Machine-learning estimates, not calculations

Within ML-predicted r2SCAN+rVV10, Nb3Au(100) on a LaRu2(110) substrate is found to have a work of separation W_sep of 4.32 J/m². Within ML-predicted r2SCAN+rVV10, cubic NbN(100) on a TiAlN2(001) [rock salt (100)] substrate is found to have a work of separation W_sep of 1.53 J/m².